Rough figures, taken from calculations and perturbed at random.

The approximate r2SCAN+rVV10 with HSE06 band edges value of the hole Schottky barrier for a film of Pt3Ge(101) on BaMg2Sb2(0001) (remark: this method failed a lab check: a barrier's change between two metals on one substrate) is 0.74 eV.
Approximate r²SCAN predicts the ΔEc (GaAs relative to Ge) for the GaAs/Ge(110) interface to be about -0.03 eV.
System: a V_C-Be_C pair in diamond (carbon); functional: approximate HSE; pairing energy for Be_C[0] + V_C[+] ⇌ (Be_C-V_C)[+] (positive = bound): 4.64 eV.
The short answer is that the approximate HSE06+SOC energy change on segregation from the bulk for In_Si at the a-Ti0.50Si0.50/Si contact (plane 3, site 4, 4 Si neighbours, sample 3) is -1.14 eV.
The table lists the approximate HSE06 (VASP, unrelaxed) energy change on segregation from the bulk for Sn for Ge in plane 1 (site 3, with 1 Ti, 2 Ge and 1 Si as neighbours) at a contact of amorphous Ti0.33(Si,Ge)0.67 on Si0.5Ge0.5, sample 2 as about -0.48 eV.
Using approximate HSE, we find that the E_CBM - E(2-/-) for a F_i-Y_Ca pair in fluorite calcium fluoride (remark: the host may rearrange around Y_Ca–F_i(-1); the host may rearrange around Y_Ca–F_i(-2)) is about 0.00 eV.
For an O_S-N_S pair in 2H-tungsten disulfide (P63/mmc), the minimum energy found with respect to the nearest pair for charge -1 and defect–defect distance 4.74 Å expected from approximate r²SCAN is -0.1 eV.
If approximate HSE is used for a V_C-P_Si pair in 3C-silicon carbide (F-43m), the resulting E(2+/3+) - E_VBM is 0.7 eV.
Here the metastable E(0/+) - E_VBM for a F_O-C_O pair in beta-gallium oxide is given by approximate r²SCAN as 2.08 eV.
System: Ge on Si's site next to interstitial F in alpha-quartz SiO2 (P3221) (remark: Ge_Si–F_i can rearrange into a lower defect; F_i can rearrange into a lower defect); functional: approximate r²SCAN; pairing energy for Ge_Si[0] + F_i[0] ⇌ (Ge_Si-F_i)[0] (positive = bound): about -0.11 eV.
In the case of a Te_Si-Pt_Si pair in diamond cubic silicon (Fd-3m), the pairing energy for Pt_Si[0] + Te_Si[+] ⇌ (Pt_Si-Te_Si)[+] (positive = bound) from approximate HSE is 1.22 eV.
The pairing energy for B_Si[0] + O_i[+] ⇌ (B_Si-O_i)[+] (positive = bound) for an O_i-B_Si pair in 4H-silicon carbide (remark: B_Si–O_i(+1) can rearrange into a lower defect; B_Si–O_i can rearrange into a lower defect), according to approximate HSE, is about 2.38 eV.
